Crystal	Symmetry	Method	Static refractive index n(0)
C13H13BrO4	P-1	ML-r2SCAN+rVV10 shifted to the HSE06 gap	1.77